Surrogate-model predictions

I-42m copper zinc germanium selenide (101) with an I-42d zinc silicon arsenide (110) overlayer by ML-predicted r2SCAN+rVV10 → W_sep 0.9 J/m²
cerium(111) on C-terminated Ti3AlC(111) (antiperovskite type) by ML-predicted r2SCAN+rVV10 (remark: this method has passed no lab check, and failed one on pairs that react) → W_sep 3.5 J/m²
P21/m Ir4Si5(10-1) with a P-3m1 platinum diselenide (0001) overlayer by ML-predicted r2SCAN+rVV10 → W_sep 1.1 J/m²
P3121 IrGe4(10-11) with an I4/mmm zirconium dihydride (101) overlayer by ML-predicted r2SCAN+rVV10 → W_sep 1.9 J/m²
I4/mcm pentaniobium trisilicide (100) with a Fm-3m hafnium dodecaboride (100) overlayer by ML-predicted r2SCAN+rVV10 → W_sep 5 J/m²
potassium(110) on molybdenum disilicide (001) (molybdenum disilicide type) by ML-predicted r2SCAN+rVV10 (remark: this method has passed no lab check, and failed one on pairs that react) → W_sep 1 J/m²
Pm-3n V3Ge(111) with an Im-3m iron(110) overlayer by ML-predicted r2SCAN+rVV10 → W_sep 4.4 J/m²
P63/mmc erbium(0001) with an I4/mcm dimolybdenum boride (101) overlayer by ML-predicted r2SCAN+rVV10 → W_sep 3.8 J/m²